Formula	Functional	Remark	Electron Schottky barrier [eV]
ML MoSi2N4/Ni(111) interface	ML-r2SCAN+rVV10 with HSE06 band edges	this method failed a lab check	0.2
ML phosphorene/VSe2 interface	ML-r2SCAN+rVV10 with HSE06 band edges	this method failed a lab check	1.2
ML SnS/RhTe2 interface	ML-r2SCAN+rVV10 with HSE06 band edges	this method failed a lab check	1.5
ML PbI2/Ru(0001) interface	ML-r2SCAN+rVV10 with HSE06 band edges	this method failed a lab check	0.0